Approximate values from a learned model (not calculations)

ML-HSE06 run on Bi₂Se₃O₁₂ (111) surface (C2/c, No. 15), from the bulk band edges finished: E_vac − E_VBM = 8.70 eV
ML-r²SCAN+rVV10 run on BiRbSiSe₄ (010) surface (P2₁/c, No. 14), from the bulk band edges finished: E_vac − E_VBM = 5.70 eV
ML-HSE06 run on TaYO₄ (010) surface (Cmc2₁, No. 36), from the bulk band edges finished: E_vac − E_VBM = 8.07 eV
ML-HSE06 run on InUF6 (Fm-3m), (111) surface, from the bulk band edges finished: E_vac − E_VBM = 7.07 eV
ML-r2SCAN run on PtAs₂O₆ (10-12) surface (P-31m, No. 162), from the bulk band edges finished: E_vac − E_VBM = 6.86 eV
ML-HSE06 run on Ag2ZnBr4 (Pmn21), (110) surface, from the bulk band edges finished: E_vac − E_VBM = 7.25 eV
ML-r2SCAN run on HfAuF₆ (110) surface (P-4, No. 81), from the bulk band edges finished: E_vac − E_VBM = 8.40 eV
ML-HSE06 run on PdBi₂BaO₅ (110) surface (P4/mbm, No. 127), from the bulk band edges finished: E_vac − E_VBM = 3.93 eV
ML-r2SCAN run on PuNa₂Rb₃F₉ (010) surface (Ama2, No. 40), from the bulk band edges finished: E_vac − E_VBM = 5.31 eV
ML-r²SCAN+rVV10 run on LiSrYS3 (C2/m), (20-3) surface, from the bulk band edges finished: E_vac − E_VBM = 5.11 eV
ML-r²SCAN+rVV10 run on Ca3Ga2P4 (Pnma), (011) surface, from the bulk band edges finished: E_vac − E_VBM = 3.58 eV
ML-r2SCAN run on SnZnBaSe₄ (010) surface (Pnnm, No. 58), from the bulk band edges finished: E_vac − E_VBM = 4.70 eV
ML-HSE06 run on WAlLaO₆ (0001) surface (P-31c, No. 163), from the bulk band edges finished: E_vac − E_VBM = 5.56 eV
ML-HSE06 run on AlLuSeS₂ (10-17) surface (R3m, No. 160), from the bulk band edges finished: E_vac − E_VBM = 6.58 eV
ML-HSE06 run on P₂ZnS₄ (101) surface (Pnma, No. 62), from the bulk band edges finished: E_vac − E_VBM = 6.36 eV
ML-r2SCAN run on TiPtPdFeO₆ (151) surface (Cccm, No. 66), from the bulk band edges finished: E_vac − E_VBM = 5.43 eV
ML-HSE06 run on MgCdTe₂ (11-20) surface (P3m1, No. 156), from the bulk band edges finished: E_vac − E_VBM = 5.94 eV
ML-HSE06 run on MgBaF₄ (010) surface (Cmc2₁, No. 36), from the bulk band edges finished: E_vac − E_VBM = 9.84 eV
ML-HSE06 run on SnBa₂S₄ (010) surface (P2₁/m, No. 11), from the bulk band edges finished: E_vac − E_VBM = 6.43 eV
ML-HSE06 run on ScRb₃S₃ (100) surface (P2₁3, No. 198), from the bulk band edges finished: E_vac − E_VBM = 4.39 eV
ML-HSE06 run on Ca2GaIrO6 (P21/c), (10-1) surface, from the bulk band edges finished: E_vac − E_VBM = 6.12 eV
ML-r2SCAN run on RuW2O8 (C2/c), (001) surface, from the bulk band edges finished: E_vac − E_VBM = 7.27 eV
ML-r2SCAN run on HfFeGe₂Pb₂O₁₀ (010) surface (C2/c, No. 15), from the bulk band edges finished: E_vac − E_VBM = 5.67 eV
ML-HSE06 run on Ni2Si3O8 (C2/m), (001) surface, from the bulk band edges finished: E_vac − E_VBM = 7.78 eV